Q: What does ML-DFT (r2SCAN) give for the Cd_Ru–Ru_Cd double antisite in Cd<sub>2</sub>RuO<sub>4</sub> in P2<sub>1</sub>/c (charge: 0)?
A: The ΔE for site exchange of a nearby atom pair is 2.11 eV.

Task: estimate the ML-RPBE result for the (111) surface of AuAg in Pnma.
Answer: work function 4.51 eV

Task: estimate the ML-DFT (r2SCAN) result for a dilute C solute in Mn in P4132.
Answer: enthalpy of dissolution of the solute from its elemental form 0.81 eV

Task: estimate the ML-r2SCAN with hybrid band edges result for the a-Mg<sub>2</sub>Nb<sub>2</sub>O<sub>7</sub>/monolayer WSe<sub>2</sub> insulator-semiconductor interface (remark: a learned potential made the glass; this method failed a lab check).
Answer: conduction band discontinuity (Mg<sub>2</sub>Nb<sub>2</sub>O<sub>7</sub> relative to WSe<sub>2</sub>) 0.74 eV

Task: estimate the ML-r2SCAN+rVV10 result for the V<sub>Se</sub><sup>×</sup> defect in Cu<sub>5</sub>Sb<sub>2</sub>Se<sub>2</sub> in Cmce (under selenium-rich conditions).
Answer: E<sub>form</sub> 1.91 eV

Task: estimate the ML-hybrid DFT (HSE06) result for the (001) surface of MgFeTi2O6 in C2/c (from the bulk band edges).
Answer: ionization potential (IP) 5.03 eV

Q: What does ML-r2SCAN+rVV10 give for amorphous As<sub>24</sub>Se<sub>48</sub>Te<sub>28</sub> (remark: a learned potential made the glass)?
A: The elastic modulus is 15.9 GPa.

Task: estimate the ML model of the study of a defect (r2SCAN, against HSE06's band edges, with one trapped carrier's self-interaction removed) result for the F<sub>O</sub> defect in DyCuO<sub>2</sub> in R-3m (remark: further charges may be stable).
Answer: E<sub>f</sub>(defect) at E<sub>F</sub> = (E<sub>V</sub> + E<sub>C</sub>)/2 for the most favorable chemical potentials 2.23 eV

Q: What does ML-DFT (r2SCAN) give for the (103) surface plane of GdMn<sub>2</sub> in I4/mmm?
A: The ΔE_CO* (r2SCAN) is -2.24 eV.

Task: estimate the ML-r2SCAN and r2SCAN+rVV10 result for Sr<sub>2</sub>WS<sub>4</sub> in I-42m.
Answer: ε<sub>inf</sub> 6.09

Q: What does ML-DFT (r2SCAN) give for ZrScAs in I4/mmm?
A: The bare plasma frequency ω<sub>pl</sub> is 3.59 eV.

Task: estimate the ML-DFT (r2SCAN) result for a crystalline Tl electrode on a-Al<sub>2</sub>O<sub>3</sub>, with 4.5 interfacial O atoms per nm² (remark: a learned potential made the glass; this method failed a lab check).
Answer: gate electrode EWF 4.92 eV

Q: What does ML-HSE06 + SOC give for In0.5625Al0.4375P/In0.625Al0.1875Ga0.1875P on GaAs(001) (remark: this method failed a lab check)?
A: The valence-band edge of In<sub>0.5625</sub>Al<sub>0.4375</sub>P above that of In<sub>0.625</sub>Al<sub>0.1875</sub>Ga<sub>0.1875</sub>P is -0.16 eV.

Task: estimate the ML-r2SCAN+rVV10 result for amorphous Si44Te45Se11 (remark: a learned potential made the glass).
Answer: per-atom formation energy -0.02 eV/atom

Task: estimate the ML model of a learned potential result for amorphous S<sub>66</sub>Se<sub>3</sub>Si<sub>31</sub>.
Answer: ρ<sub>mass</sub> 1.79 g/cm³

Q: What does ML-DFT (r2SCAN) give for FePa<sub>2</sub>Te<sub>6</sub> in P2<sub>1</sub>/c?
A: The hole mass is 1.58 m_e.

Task: estimate the ML-r2SCAN, from the Fermi surface result for Pt4Ge in P4/nmm.
Answer: mean free-carrier plasma frequency ω<sub>pl</sub> 4.73 eV

Task: estimate the ML-DFT-PBEsol result for the (104) surface of TiRhIn5 in P4/mmm.
Answer: work function 4.34 eV

Q: What does ML-r2SCAN, quasi-harmonic to first order give for Ga<sub>12</sub>O<sub>15</sub>N<sub>2</sub> in R32?
A: The average linear CTE at 300 K (r2SCAN) is 6.0 ×10⁻⁶ K⁻¹.

Q: What does an ML model of a dielectric-dependent hybrid + SOC give for the β-AlIn<sub>0.5</sub>Ga<sub>0.5</sub>O<sub>3</sub>/β-Al<sub>1.5</sub>In<sub>0.25</sub>Ga<sub>0.25</sub>O<sub>3</sub> heterojunction on a (−201) β-Al<sub>0.25</sub>Ga<sub>1.75</sub>O<sub>3</sub> substrate (remark: this method failed a lab check)?
A: The valence-band edge of β-AlIn<sub>0.5</sub>Ga<sub>0.5</sub>O<sub>3</sub> above that of β-Al<sub>1.5</sub>In<sub>0.25</sub>Ga<sub>0.25</sub>O<sub>3</sub> is 0.45 eV.

Task: estimate the ML-r2SCAN+rVV10 result for the Cd(0001)/β-NaFeO2-structured MgSiN<sub>2</sub>(100) interface (remark: this method failed a lab check).
Answer: ideal work of separation (W<sub>sep</sub>) 1.15 J/m2

Task: estimate the ML-r2SCAN+rVV10 result for SiTeSe4 in P2/m (at 300 K).
Answer: κ<sub>lat</sub> without phonon-isotope scattering 4.0 W/m·K

Task: estimate the ML-DFT (r2SCAN) result for Al3Cd2RhSe3S5 in P-3m1.
Answer: bulk modulus B 29.7 GPa

Task: estimate the ML-DFT (r2SCAN) result for the (010) surface plane of Os<sub>2</sub>Pt in Cmcm.
Answer: sulfur adsorption energy calculated with the r²SCAN functional -1.90 eV